Surrogate-model predictions for materials that may not exist (not first-principles results):

[ML-HSE06 + spin-orbit coupling] Hg0.25Cd0.6875Mg0.0625Te/InSb0.1875P0.8125 grown on InSb(110) (remark: this method failed a lab check): conduction band offset Ec(second layer) − Ec(first layer) = -0.83 eV
[ML-HSE06 + spin-orbit coupling] In0.5Al0.125Ga0.375As/Al0.4375In0.5625As grown on In0.625Al0.375As(001) (remark: this method failed a lab check): conduction band offset Ec(second layer) − Ec(first layer) = 0.32 eV
[ML-HSE06 + spin-orbit coupling] InP0.5625As0.4375/In0.4375Al0.1875Ga0.375As grown on AlP(110) (remark: this method failed a lab check): conduction band offset Ec(second layer) − Ec(first layer) = 0.30 eV
[ML-HSE06 + spin-orbit coupling] CdTe0.75Se0.25/Mg0.25Cd0.75Te grown on InSb(110) (remark: this method failed a lab check): conduction band offset Ec(second layer) − Ec(first layer) = 0.53 eV
[ML-HSE06 + spin-orbit coupling] AlSb0.625P0.375/AlSb grown on InP(001) (remark: this method failed a lab check): conduction band offset Ec(second layer) − Ec(first layer) = 0.13 eV
[ML-HSE06 + spin-orbit coupling] In0.375Ga0.625As0.8125Sb0.1875/Al0.3125In0.6875P grown on InP(001) (remark: this method failed a lab check): conduction band offset Ec(second layer) − Ec(first layer) = 0.65 eV
[ML-HSE06 + spin-orbit coupling] Ga0.5In0.5As/Al0.625Ga0.375As0.4375Sb0.5625 grown on AlAs0.5P0.5(001) (remark: this method failed a lab check): conduction band offset Ec(second layer) − Ec(first layer) = 0.34 eV
[ML-HSE06 + spin-orbit coupling] Zn0.75Cd0.25O/Ga0.6875Al0.3125N grown on GaN(10−10) (remark: this method failed a lab check): conduction band offset Ec(second layer) − Ec(first layer) = 1.16 eV
[ML-HSE06 + spin-orbit coupling] Ga0.0625In0.9375As/In0.25Al0.75As0.375Sb0.625 grown on InP(001) (remark: this method failed a lab check): conduction band offset Ec(second layer) − Ec(first layer) = 1.14 eV
[ML-HSE06 + spin-orbit coupling] Cd0.875Zn0.125Se/MgSe grown on InAs(001) (remark: this method failed a lab check): conduction band offset Ec(second layer) − Ec(first layer) = 1.21 eV
[ML-HSE06 + spin-orbit coupling] GaSb0.9375As0.0625/Al0.6875Ga0.3125As0.5Sb0.5 grown on GaSb(001) (remark: this method failed a lab check): conduction band offset Ec(second layer) − Ec(first layer) = 0.27 eV
[ML-HSE06 + spin-orbit coupling] In0.9375Al0.0625As0.6875Sb0.3125/In0.5625Ga0.4375As on GaSb(110) (remark: this method failed a lab check): conduction band offset Ec(second layer) − Ec(first layer) = -0.33 eV
[ML-HSE06 + spin-orbit coupling] In0.375Ga0.625As0.0625Sb0.9375/GaAs0.5Sb0.5 on In0.125Al0.875Sb(001) (remark: this method failed a lab check): conduction band offset Ec(second layer) − Ec(first layer) = -0.27 eV
[ML-HSE06 + spin-orbit coupling] Ga0.5In0.5As/AlAs grown on In0.43Ga0.57As(001) (remark: this method failed a lab check): conduction band offset Ec(second layer) − Ec(first layer) = 0.56 eV
[ML-HSE06 + spin-orbit coupling] GaSb0.3125As0.6875/Ga0.875In0.125As grown on GaAs0.75P0.25(001) (remark: this method failed a lab check): conduction band offset Ec(second layer) − Ec(first layer) = -0.22 eV
[ML-HSE06 + spin-orbit coupling] Al0.5625Ga0.4375As/GaAs0.6875Sb0.3125 on GaAs(001) (remark: this method failed a lab check): conduction band offset Ec(second layer) − Ec(first layer) = -0.25 eV
[ML-HSE06 + spin-orbit coupling] In0.75Al0.25As0.875Sb0.125/GaSb0.4375As0.5625 grown on GaAs(001) (remark: this method failed a lab check): conduction band offset Ec(second layer) − Ec(first layer) = 0.41 eV
[ML-HSE06 + spin-orbit coupling] CdTe/Mg0.375Hg0.625Te grown on CdTe(110) (remark: this method failed a lab check): conduction band offset Ec(second layer) − Ec(first layer) = -0.45 eV
[ML-HSE06 + spin-orbit coupling] Si0.78125Ge0.09375Sn0.125/CdSe grown on Si0.96875Ge0.03125(001) (remark: this method failed a lab check): conduction band offset Ec(second layer) − Ec(first layer) = -0.34 eV
[ML-HSE06 + spin-orbit coupling] In0.125Al0.5Ga0.375As0.5625P0.4375/Ge grown on AlAs0.9375P0.0625(001) (remark: this method failed a lab check): conduction band offset Ec(second layer) − Ec(first layer) = -0.16 eV
[ML-HSE06 + spin-orbit coupling] In0.8125Ga0.1875As/In0.0625Al0.9375Sb on In0.8125Al0.1875As(110) (remark: this method failed a lab check): conduction band offset Ec(second layer) − Ec(first layer) = 1.10 eV
[ML-HSE06 + spin-orbit coupling] Ga0.6875In0.3125P/Ga0.375Al0.625As grown on InP(001) (remark: this method failed a lab check): conduction band offset Ec(second layer) − Ec(first layer) = 0.21 eV
[ML-HSE06 + spin-orbit coupling] InP/Al0.75Ga0.25As0.5Sb0.5 grown on GaAs(001) (remark: this method failed a lab check): conduction band offset Ec(second layer) − Ec(first layer) = 0.34 eV
[ML-HSE06 + spin-orbit coupling] GaN/Mg0.1875Cd0.0625Zn0.75O on Mg0.3125Zn0.6875O(0001) (remark: this method failed a lab check): conduction band offset Ec(second layer) − Ec(first layer) = -0.24 eV